These calculated values have been blurred a little, so none is exact

4H-silicon carbide, H$_\text{i}$–v$_\text{Si}$ center
functional: approximate HSE06
remark: v_Si–H_i can rearrange into a lower defect; v_Si can rearrange into a lower defect
complex binding energy ((v$_\text{Si}$-H$_\text{i}$)[2−] formed from v$_\text{Si}$[−] + H$_\text{i}$[−], energy cost of separating the pair): 4.08 eV

2H-MoS2 (space group P63/mmc), Cl on S's site next to N on S's site
functional: approximate HSE06
complex binding energy (neutral pair from neutral constituents, energy cost of separating the pair): 0.95 eV

monoclinic zirconia (space group P2$_1$/c, No. 14), N$_\text{O}$–N$_\text{O}$ center
functional: approximate HSE06
complex binding energy ((N$_\text{O}$-N$_\text{O}$)[+] formed from N$_\text{O}$[−] + N$_\text{O}$[2+], energy cost of separating the pair): 2.38 eV

GaAs (gallium arsenide), Se$_\text{As}$–As$_\text{Ga}$ center
functional: approximate HSE06
complex binding energy (E$_F$ = E$_v$ + E$_g$/2, energy cost of separating the pair): 0.67 eV

bixbyite indium oxide (space group Ia$\bar{3}$, No. 206), F$_\text{i}$–Si$_\text{In}$ center
functional: approximate HSE06
remark: the host may rearrange around Si_In–F_i(+1); Si_In–F_i can rearrange into a lower defect; F_i can rearrange into a lower defect
complex binding energy (E$_F$ = E$_v$ + E$_g$/2, energy cost of separating the pair): 0.95 eV

Si (silicon), F$_\text{i}$–v$_\text{Si}$ center
functional: approximate HSE06
complex binding energy (neutral pair from neutral constituents, energy cost of separating the pair): 3.3 eV

wurtzite GaN (space group P63mc), As on N's site next to Ge on Ga's site
functional: approximate HSE06
complex binding energy (n-type limit, E$_F$ = E$_c$, energy cost of separating the pair): -0.02 eV

2H-tungsten diselenide (space group P6$_3$/mmc, No. 194), v$_\text{W}$–P$_\text{Se}$ center
functional: approximate HSE06
remark: P_Se–v_W(+1) can rearrange into a lower defect; P_Se–v_W can rearrange into a lower defect
complex binding energy ((P$_\text{Se}$-v$_\text{W}$)[+] formed from P$_\text{Se}$[0] + v$_\text{W}$[0] + h⁺, energy cost of separating the pair): 0.78 eV

monoclinic HfO2 (space group P21/c), S on O's site next to S on O's site
functional: approximate HSE06
remark: the host may rearrange around S_O–S_O(+8); S_O–S_O(+8) may not be converged; a level of S_O–S_O may be missing
complex binding energy ((S$_\text{O}$-S$_\text{O}$)[8+] formed from S$_\text{O}$[4+] + S$_\text{O}$[4+], energy cost of separating the pair): -2 eV

corundum (alumina), Zn$_\text{Al}$–Ge$_\text{Al}$ center
functional: approximate HSE06
remark: some electrons of Ge_Al–Zn_Al(-4) may be the host's own; Ge_Al–Zn_Al(-4) may not be converged; some electrons of Ge_Al(-3) may be the host's own
complex binding energy ((Ge$_\text{Al}$-Zn$_\text{Al}$)[4−] formed from Ge$_\text{Al}$[3−] + Zn$_\text{Al}$[−], energy cost of separating the pair): -1.25 eV

monoclinic HfZrO$_4$ (HZO) (space group Pc, No. 7), La$_\text{Zr}$–La$_\text{Zr}$ center, an ordered alloy
functional: approximate HSE06
complex binding energy ((La$_\text{Zr}$-La$_\text{Zr}$)[2−] formed from La$_\text{Zr}$[−] + La$_\text{Zr}$[−], energy cost of separating the pair): -0.24 eV

monoclinic gallium oxide, Hf$_\text{Ga}$–C$_\text{O}$ center
functional: approximate HSE06
remark: the host may rearrange around C_O–Hf_Ga(+3); the host may rearrange around C_O(+2)
complex binding energy ((C$_\text{O}$-Hf$_\text{Ga}$)[3+] formed from C$_\text{O}$[2+] + Hf$_\text{Ga}$[+], energy cost of separating the pair): -0.9 eV

hexagonal lanthanum oxide, Hf$_\text{La}$–Ge$_\text{La}$ center
functional: approximate HSE06
remark: the host may rearrange around Ge_La–Hf_La(0); a level of Hf_La(0) may be missing
complex binding energy (neutral pair from neutral constituents, energy cost of separating the pair): 2.26 eV

InP (indium phosphide), v$_\text{In}$–Be$_\text{In}$ center
functional: approximate HSE06
remark: Be_In–v_In can rearrange into a lower defect; v_In can rearrange into a lower defect
complex binding energy ((Be$_\text{In}$-v$_\text{In}$)[3−] formed from Be$_\text{In}$[−] + v$_\text{In}$[2−], energy cost of separating the pair): -0.25 eV

α-quartz silica (space group P3$_2$21, No. 154), K$_\text{i}$–Mg$_\text{Si}$ center
functional: approximate HSE06
remark: the host may rearrange around Mg_Si(0)
complex binding energy (neutral pair from neutral constituents, energy cost of separating the pair): 7.14 eV

CdTe (cadmium telluride), In$_\text{Cd}$–Cl$_\text{Te}$ center
functional: approximate HSE06
complex binding energy ((Cl$_\text{Te}$-In$_\text{Cd}$)[2+] formed from Cl$_\text{Te}$[+] + In$_\text{Cd}$[+], energy cost of separating the pair): -0.29 eV

2H-tungsten disulfide (space group P6$_3$/mmc, No. 194), Ta$_\text{W}$–O$_\text{S}$ center
functional: approximate HSE06
complex binding energy (p-type limit, E$_F$ = E$_v$, energy cost of separating the pair): 0.27 eV

h-boron nitride, Si$_\text{B}$–Si$_\text{B}$ center
functional: approximate HSE06
remark: Si_B–Si_B(-2) has rearranged away from the named sites
complex binding energy (n-type limit, E$_F$ = E$_c$, energy cost of separating the pair): -0.28 eV

monoclinic InGaZnO$_4$ (IGZO) (space group P2/m, No. 10), v$_\text{Zn}$–v$_\text{Zn}$ center, an ordered alloy
functional: approximate HSE06
remark: v_Zn–v_Zn(0) can rearrange into a lower defect; v_Zn–v_Zn can rearrange into a lower defect; the host may rearrange around v_Zn(+1); a lower state of v_Zn(+1) may be missing
complex binding energy ((v$_\text{Zn}$-v$_\text{Zn}$)[0] formed from v$_\text{Zn}$[−] + v$_\text{Zn}$[+], energy cost of separating the pair): 1.84 eV

alpha-quartz germanium dioxide (space group P3$_1$21, No. 152), H$_\text{i}$–P$_\text{Ge}$ center
functional: approximate HSE06
remark: the host may rearrange around P_Ge–H_i(0)
complex binding energy (neutral pair from neutral constituents, energy cost of separating the pair): 2.26 eV

AlN (aluminum nitride), S$_\text{N}$–C$_\text{N}$ center
functional: approximate HSE06
complex binding energy (neutral pair from neutral constituents, energy cost of separating the pair): 4.22 eV

ZnO (zinc oxide), H$_\text{i}$–Cu$_\text{Zn}$ center
functional: approximate HSE06
complex binding energy ((Cu$_\text{Zn}$-H$_\text{i}$)[+] formed from Cu$_\text{Zn}$[0] + H$_\text{i}$[+], energy cost of separating the pair): 0.44 eV

hafnon (hafnium silicate), Si$_\text{Hf}$–P$_\text{Si}$ center
functional: approximate HSE06
complex binding energy ((P$_\text{Si}$-Si$_\text{Hf}$)[0] formed from P$_\text{Si}$[+] + Si$_\text{Hf}$[−], energy cost of separating the pair): 0.5 eV

rutile SnO2 (space group P42/mnm), Sb on Sn's site next to a vacancy of Sn
functional: approximate HSE06
remark: the host may rearrange around Sb_Sn–v_Sn(0); Sb_Sn–v_Sn can rearrange into a lower defect; the host may rearrange around v_Sn(-1); v_Sn can rearrange into a lower defect
complex binding energy ((Sb$_\text{Sn}$-v$_\text{Sn}$)[0] formed from Sb$_\text{Sn}$[+] + v$_\text{Sn}$[−], energy cost of separating the pair): 0.72 eV

MgO (magnesium oxide), N$_\text{O}$–Ga$_\text{Mg}$ center
functional: approximate HSE06
complex binding energy ((Ga$_\text{Mg}$-N$_\text{O}$)[0] formed from Ga$_\text{Mg}$[+] + N$_\text{O}$[−], energy cost of separating the pair): 1.32 eV